Q: What does ML-r2SCAN+rVV10 give for R32 Ni3S2(10-11) on P6/mmm TaB2(0001) (remark: this method failed a lab check)?
A: The work of separation is 3.5 J/m².

Task: estimate the ML-r2SCAN+rVV10 result for Fm-3m HoTe(100) on Pnma YScO3(100) (remark: this method failed a lab check).
Answer: work of separation 1.0 J/m²

Task: estimate the ML-r2SCAN+rVV10 result for hexagonal CdS(10-10) on cubic Ag2O(100) (remark: this method failed a lab check).
Answer: work of separation 1.2 J/m²

Q: What does ML-r2SCAN+rVV10 give for R3c BiAlO3(11-20) on P3121 GeO2(10-10) (remark: this method failed a lab check)?
A: The work of separation is 2.6 J/m².

Q: What does ML-r2SCAN+rVV10 give for cubic VIr3(110) on cubic CdTe(110) (remark: this method failed a lab check)?
A: The work of separation is 2.2 J/m².

Q: What does ML-r2SCAN+rVV10 give for orthorhombic SrSn(111) on tetragonal CuGaS2(110) (remark: this method failed a lab check)?
A: The work of separation is 1.0 J/m².

Q: What does ML-r2SCAN+rVV10 give for monoclinic MoO2(010) on orthorhombic LaCrO3(100) (remark: this method failed a lab check)?
A: The work of separation is 2.4 J/m².

Task: estimate the ML-r2SCAN+rVV10 result for tetragonal Ti2N(110) on hexagonal AlB2(10-11) (remark: this method failed a lab check).
Answer: work of separation 3.9 J/m²

Task: estimate the ML-r2SCAN+rVV10 result for SiO2(001) [P41212] on hexagonal BaAl2O4(0001) (remark: this method failed a lab check).
Answer: work of separation 2.9 J/m²

Q: What does ML-r2SCAN+rVV10 give for cubic BaSnO3(100) on cubic BaS(100) (remark: this method failed a lab check)?
A: The work of separation is 1.3 J/m².

Q: What does ML-r2SCAN+rVV10 give for cubic ScNiSb(110) on cubic PbTe(100) (remark: this method failed a lab check)?
A: The work of separation is 1.3 J/m².

Q: What does ML-r2SCAN+rVV10 give for monoclinic CaAl4O7(100) on orthorhombic Mg2PN3(100) (remark: this method failed a lab check)?
A: The work of separation is 1.5 J/m².

Task: estimate the ML-r2SCAN+rVV10 result for cubic VH2(111) on cubic SiGe(110) (remark: this method failed a lab check).
Answer: work of separation 1.6 J/m²

Q: What does ML-r2SCAN+rVV10 give for R-3m RbSmSe2(10-14) on I4/mcm W5Si3(110) (remark: this method failed a lab check)?
A: The work of separation is 1.3 J/m².

Q: What does ML-r2SCAN+rVV10 give for orthorhombic Nb3B4(001) on cubic TaN(100), fit 2 (remark: this method failed a lab check)?
A: The work of separation is 3.8 J/m².

Q: What does ML-r2SCAN+rVV10 give for tetragonal Fe2B(001) on orthorhombic Sc2Se3(001) (remark: this method failed a lab check)?
A: The work of separation is 1.5 J/m².

Task: estimate the ML-r2SCAN+rVV10 result for orthorhombic Ni2Si(001) on tetragonal La2O2Te(101) (remark: this method failed a lab check).
Answer: work of separation 1.3 J/m²

Q: What does ML-r2SCAN+rVV10 give for cubic NaBr(100) on tetragonal FePt(001) (remark: this method failed a lab check)?
A: The work of separation is 0.7 J/m².

Q: What does ML-r2SCAN+rVV10 give for Pnma SrGd2O4(100) on F-43m NdPdBi(100) (remark: this method failed a lab check)?
A: The work of separation is 0.9 J/m².

Q: What does ML-r2SCAN+rVV10 give for cubic Pr2O3(100) on cubic Si(100), fit 3 (remark: this method failed a lab check)?
A: The work of separation is 1.7 J/m².

Q: What does ML-r2SCAN+rVV10 give for cubic SrZrO3(110) on trigonal Ag2BaS2(0001), fit 2 (remark: this method failed a lab check)?
A: The work of separation is 0.8 J/m².

Task: estimate the ML-r2SCAN+rVV10 result for Pm-3m ScPt3(100) on P-3m1 ZrS2(0001) (remark: this method failed a lab check).
Answer: work of separation 1.6 J/m²

Task: estimate the ML-r2SCAN+rVV10 result for cubic Y3Al5O12(110) on monoclinic Cu2SiS3(010) (remark: this method failed a lab check).
Answer: work of separation 1.7 J/m²

Task: estimate the ML-r2SCAN+rVV10 result for cubic PrHg(100) on rhombohedral Bi2Te3(0001) (remark: this method failed a lab check).
Answer: work of separation 2.1 J/m²

Task: estimate the ML-r2SCAN+rVV10 result for cubic ScS(100) on cubic CdTe(110) (remark: this method failed a lab check).
Answer: work of separation 0.5 J/m²

Task: estimate the ML-r2SCAN+rVV10 result for hexagonal Nb2GaC(0001) on monoclinic V2O5(001) (remark: this method failed a lab check).
Answer: work of separation 3.8 J/m²

Task: estimate the ML-r2SCAN+rVV10 result for P63mc PbI2(0001) [4H polytype] on Cmcm BaCu4S3(011) (remark: this method failed a lab check).
Answer: work of separation 0.3 J/m²

Q: What does ML-r2SCAN+rVV10 give for monoclinic TaAs2(20-1) on rhombohedral CrI3(0001), fit 2 (remark: this method failed a lab check)?
A: The work of separation is 0.3 J/m².

Task: estimate the ML-r2SCAN+rVV10 result for Pnma YAlO3(100) on P63mc BeO(10-10) (remark: this method failed a lab check).
Answer: work of separation 1.5 J/m²

Q: What does ML-r2SCAN+rVV10 give for I41/amd YPO4(100) on P42/mnm SnO2(100) (remark: this method failed a lab check)?
A: The work of separation is 1.2 J/m².

Q: What does ML-r2SCAN+rVV10 give for cubic YNi2(110) on tetragonal ZnIn2Se4(001), fit 3 (remark: this method failed a lab check)?
A: The work of separation is 2.5 J/m².

Q: What does ML-r2SCAN+rVV10 give for monoclinic Nb2Se3(10-1) on tetragonal PdSe(001) (remark: this method failed a lab check)?
A: The work of separation is 0.7 J/m².